Surrogate-model predictions

zinc(0001) in contact with molybdenum disilicide-structured tungsten disilicide (110) by ML-estimated r2SCAN+rVV10 (remark: this method has passed no lab check, and failed one on pairs that react) => interfacial cleavage energy 2 J/m2
I-42d ZnSnP2(110) on F-43m SiGe(110) by ML-estimated r2SCAN+rVV10 => work of separation (WoS) 2.53 J/m2
tetragonal ruthenium dioxide (101)/cubic YPo(100) by ML-estimated r2SCAN+rVV10 => work of separation (WoS) 2.83 J/m2
P21/m ZrSe3(001) on Pnma BaCO3(101) by ML-estimated r2SCAN+rVV10 => work of separation (WoS) 0.27 J/m2
cubic trivanadium silicide (111)/cubic cobalt disilicide (111) by ML-estimated r2SCAN+rVV10 => work of separation (WoS) 5.04 J/m2
tetragonal Y2BiO2(103)/hexagonal boron nitride (0001) by ML-estimated r2SCAN+rVV10 (remark: this method failed a lab check: work of separation) => work of separation (WoS) 0.33 J/m2
cubic ZrRu(100)/tetragonal niobium tetratelluride (110) by ML-estimated r2SCAN+rVV10 => work of separation (WoS) 2.91 J/m2
hexagonal magnesium(10-10)/cubic boron nitride (110) by ML-estimated r2SCAN+rVV10 (remark: this method failed a lab check: work of separation) => work of separation (WoS) 0.91 J/m2